Machine-learning estimates, not calculations

* P4/nmm ZrS(001) on Fd-3m MgCu2(100): ML-r2SCAN+rVV10 work of separation (WoS) 1.26 J m-2
* R-3m As(0001) on P3121 GaAsO4(0001): ML-r2SCAN+rVV10 (remark: this method failed a lab check: work of separation) work of separation (WoS) 0.54 J m-2
* film of RuB$_{2}$ (110) [Pmmn] on Bi$_{2}$O$_{2}$Se (112) [I4/mmm]: ML-r2SCAN+rVV10 (remark: this method failed a lab check: work of separation) work of separation (WoS) 1.18 J m-2
* film of TiTe$_{2}$ (0001) [P-3m1] on ZnS (100) [F-43m]: ML-r2SCAN+rVV10 (remark: this method failed a lab check: work of separation) work of separation (WoS) 0.27 J m-2
* film of W (110) [Im-3m] on SnS (100) [Pnma]: ML-r2SCAN+rVV10 (remark: this method failed a lab check: work of separation) work of separation (WoS) 1.9 J m-2
* film of CuInO$_{2}$ (01-12) [R-3m] on TlErS$_{2}$ (0001) [R-3m]: ML-r2SCAN+rVV10 work of separation (WoS) 0.38 J m-2
* film of Ta$_{3}$AlC$_{2}$ (0001) [P6$_{3}$/mmc] on Ga (111) [Cmce]: ML-r2SCAN+rVV10 work of separation (WoS) 3.54 J m-2
* Au (111) on molybdite-type MoO$_{3}$ (100): ML-r2SCAN+rVV10 (remark: this method failed a lab check: a work of adhesion's change between two substrates) interfacial cleavage energy 0.45 J m-2
* film of NbN (10-10) [P-6m2] on TmIn$_{3}$ (110) [Pm-3m]: ML-r2SCAN+rVV10 work of separation (WoS) 1.94 J m-2
* Cmcm YGe(111) on C2/m ZnV2O6(10-1): ML-r2SCAN+rVV10 (remark: this method failed a lab check: work of separation) work of separation (WoS) 1.8 J m-2
* P-6m2 MoP(0001) on Pmn21 Cu2ZnSiS4(010): ML-r2SCAN+rVV10 (remark: this method failed a lab check: work of separation) work of separation (WoS) 2.12 J m-2
* film of Ir$_{3}$Si$_{4}$ (100) [Pnma] on La$_{4}$Ti$_{3}$O$_{12}$ (0001) [R-3]: ML-r2SCAN+rVV10 (remark: this method failed a lab check: work of separation) work of separation (WoS) 1.26 J m-2
* film of Zn (0001) [P6$_{3}$/mmc] on RuSb$_{2}$ (101) [Pnnm]: ML-r2SCAN+rVV10 (remark: this method failed a lab check: work of separation) work of separation (WoS) 1.35 J m-2
* Re(0001) on MgB2(10−11) (aluminium diboride structure): ML-r2SCAN+rVV10 (remark: this method has passed no lab check, and failed one on pairs that react) interfacial cleavage energy 4.13 J m-2
* Pnma SrCaSi(100) on P42/mnm CoF2(100): ML-r2SCAN+rVV10 work of separation (WoS) 1.64 J m-2
* film of LaCuO$_{3}$ (10-14) [R-3c] on Nb$_{3}$Au (100) [Pm-3n]: ML-r2SCAN+rVV10 work of separation (WoS) 4.84 J m-2